Estimates from a network trained on simulations for possibly hypothetical materials (not first-principles results)

At the ML-r2SCAN+U level, monoclinic SrZnCo(PO4)2 (C2/m, #12) shows a universal anisotropy index A^U of 0.6. At the ML-r²SCAN level, olivine-type sodium tetrachlorozincate shows a universal anisotropy index A^U of 0.27. According to ML-r²SCAN, hexagonal CaMg2CoNi2Ir (P63/m, #176) has a universal anisotropy index A^U of 0.3. According to ML-r²SCAN, orthorhombic Ca5Zr3F22 (P21212, #18) has a universal anisotropy index A^U of 0.4. According to ML-r²SCAN, tetragonal BeCN2 (I-4m2, #119) has a universal anisotropy index A^U of 9. At the ML-r²SCAN level, orthorhombic V2Ga3Rh3 (Pmmm, #47) shows a universal anisotropy index A^U of 1.1. At the ML-r²SCAN level, CaLaAgSi2 (C2/m) shows a universal anisotropy index A^U of 0.20. According to ML-r2SCAN+rVV10, orthorhombic Y4BiP2 (Cmcm, #63) has a universal anisotropy index A^U of 0.5. According to ML-r²SCAN, tetragonal Ta2W3 (P4/mmm, #123) has a universal anisotropy index A^U of 0.12. According to ML-r2SCAN+rVV10, tetragonal Sr2GaBi4 (I4/mmm, #139) has a universal anisotropy index A^U of 0.6. According to ML-r²SCAN, triclinic ZnSnN2O7 (P-1, #2) has a universal anisotropy index A^U of 2.8. At the ML-r2SCAN+rVV10 level, KHgAsS3 (C2/c) shows a universal anisotropy index A^U of 1.1. At the ML-r²SCAN level, orthorhombic TmMnAl (Pnma, #62) shows a universal anisotropy index A^U of 0.27. According to ML-r2SCAN+U, monoclinic LaFeBP2O8(OH)2 (C2/c, #15) has a universal anisotropy index A^U of 0.7. According to ML-r²SCAN, Ba3Pd2Au3 (Cmcm) has a universal anisotropy index A^U of 0.4. According to ML-r²SCAN, triclinic CuNiSe2 (P-1, #2) has a universal anisotropy index A^U of 0.7.